orthorhombic BaBi₂Nb₂O₉ in Cmc2₁, #36
functional: ML-HSEsol
remark: without LO-TO splitting
highest zone-center phonon: 925 cm-1

monoclinic Ba₇Ca₂Mg₁₆Bi₁₇ in P2/m, #10
functional: ML-PBEsol+U
remark: without LO-TO splitting
highest zone-center phonon: 269 cm-1

Y3CrO6 in R-3
functional: ML-r²SCAN
remark: without LO-TO splitting
highest zone-center phonon: 637 cm-1

orthorhombic BaCu₂SnS₄ in C222₁, #20
functional: ML-r²SCAN
remark: without LO-TO splitting
highest zone-center phonon: 365 cm-1

tetragonal Al₂TiMoO₈ in I4̄, #82
functional: ML-r²SCAN
remark: without LO-TO splitting
highest zone-center phonon: 913 cm-1

Pb5(PO4)3I in P63/m
functional: ML-r²SCAN
remark: without LO-TO splitting
highest zone-center phonon: 1079 cm-1

Er2ZrS5 in Pnma
functional: ML-r²SCAN
remark: without LO-TO splitting
highest zone-center phonon: 365 cm-1

triclinic C₁₂H₈NbAs₁₀ in P1̄, #2
functional: ML-r²SCAN+rVV10
remark: without LO-TO splitting
highest zone-center phonon: 2831 cm-1

trigonal Bi₂Pr₄Se₉ in P3̄c1, #165
functional: ML-r²SCAN
remark: without LO-TO splitting
highest zone-center phonon: 195 cm-1

monoclinic ScV(AsO₄)₂ in C2/m, #12
functional: ML-r²SCAN+U
remark: without LO-TO splitting
highest zone-center phonon: 941 cm-1

monoclinic RbVO₃ in Cm, #8
functional: ML-r²SCAN
remark: without LO-TO splitting
highest zone-center phonon: 950 cm-1

rhombohedral CaMgGe₇O₁₆ in R3̄, #148
functional: ML-HSE
remark: without LO-TO splitting
highest zone-center phonon: 840 cm-1